Estimates, from a fitted model

# ML-estimated formation enthalpy [eV/atom]; ML-estimated average atomic volume [Å³]
Si2Pt is -0.44 15.51
CeAlNi4 is -0.52 14.19
RbV3CaO9 is -2.59 16.42
CeSeI is -2.02 32.7
Yb2O4Ba is -3.55 15.02
As11S4 is -0.09 23.9
Cr3Sb is -0.05 14.61
WCrCs2O7 is -2.16 19.15